formula & space group & method & strongest infrared line [cm-1] \\
\hline
Cs2(H3PO4)(SO4) & Pc & ML-r2SCAN & 2812 \\
K3Na3ZnSe4 & P1 & ML-r2SCAN+rVV10 and r2SCAN & 166 \\
Ni2AgBiPb2F12 & I422 & ML-r2SCAN and HSE06 & 290 \\
BaBiAsO6 & P312 & ML-r2SCAN & 444 \\
Cl3LiNi & No. 194 & ML-r2SCAN+U+rVV10 and HSE06 & 224 \\
Al8NAs7 & F-43m & ML-r2SCAN & 447 \\
BaPt(AsO4)2 & C2/m & ML-r2SCAN & 748 \\
Br5C4KO6 & No. 4 & ML-r2SCAN+rVV10 and r2SCAN & 1392 \\
HfPtSe6Te & No. 1 & ML-r2SCAN and HSE06 & 145 \\
MnNb3O24P6 & No. 1 & ML-r2SCAN+U and HSE06 & 967 \\
CaF6K4 & No. 167 & ML-r2SCAN & 287 \\
KP & No. 19 & ML-r2SCAN+rVV10 and r2SCAN & 184 \\
BrInO & No. 59 & ML-r2SCAN+rVV10 and r2SCAN & 444 \\
Ca2O8PdS2 & No. 12 & ML-r2SCAN & 1024 \\
FScSe & No. 166 & ML-r2SCAN and HSE06 & 300 \\
FeO9V3 & No. 15 & ML-r2SCAN & 749 \\